# Predictions of a model fitted to DFT for possibly hypothetical materials (not simulated directly)

At the ML-r²SCAN level, CrCoO4 [C2/m] shows a shear modulus G of 45.5 GPa.
According to ML-r²SCAN, SrYTaCoB2Os4 [R-3m] has a shear modulus G of 77 GPa.
According to ML-r²SCAN, Pt3N3Hg2Cd5 [C2/m] has a shear modulus G of 28.0 GPa.
According to ML-r²SCAN, Y2TiNbGe2 [P-4m2] has a shear modulus G of 55 GPa.
At the ML-r²SCAN level, SrCaMg4Si3Ag4 [P6/mmm] shows a shear modulus G of 36.8 GPa.
According to ML-r2SCAN+rVV10, Ba2ScAg3Sb2Se8 [P2_1/c] has a shear modulus G of 20.1 GPa.
At the ML-r2SCAN+rVV10 level, SrTb2Se4 [Pnma] shows a shear modulus G of 29.5 GPa.
According to ML-r²SCAN, TiCo14Ni3Pt6 [P2/m] has a shear modulus G of 90 GPa.
At the ML-r²SCAN level, Mn2Al3Zn3 [P-3m1] shows a shear modulus G of 58 GPa.
At the ML-r²SCAN level, Lu3HfN4 [R-3m] shows a shear modulus G of 167 GPa.
According to ML-r2SCAN+U, LiTaMo2O6 [C2/m] has a shear modulus G of 46.7 GPa.
At the ML-r²SCAN level, B2YPt9 [R-3m] shows a shear modulus G of 54 GPa.
According to ML-r2SCAN+U, Li4Co2Si3O10 [C2] has a shear modulus G of 44.7 GPa.
According to ML-r²SCAN, La4Cu6Ge2Sb13 [P4mm] has a shear modulus G of 31.0 GPa.
At the ML-r²SCAN level, Ti3NbC2As2 [P3m1] shows a shear modulus G of 109 GPa.
At the ML-r²SCAN level, Cs6TiCo3Mo3N7 [Amm2] shows a shear modulus G of 15.1 GPa.
According to ML-r2SCAN+U, Sn3SiO6 [Cm] has a shear modulus G of 34.7 GPa.
According to ML-r²SCAN, CuMgF4 [I4/mcm] has a shear modulus G of 48.1 GPa.
According to ML-r²SCAN, Sc2Mo3O12 [R-3c] has a shear modulus G of 21.4 GPa.
At the ML-r²SCAN level, Ba3Ho2As2S11 [Cm] shows a shear modulus G of 17.2 GPa.
At the ML-r²SCAN level, Tl2Sc3Mo8C4S14 [P-3] shows a shear modulus G of 24.2 GPa.
At the ML-r2SCAN+rVV10 level, PuScGe2Se2 [P4_2/mmc] shows a shear modulus G of 48.5 GPa.
At the ML-r²SCAN level, Nb3Ni4Al2 [P-3m1] shows a shear modulus G of 53 GPa.
At the ML-r2SCAN+rVV10 level, BaZr3O4F6 [Pbam] shows a shear modulus G of 56 GPa.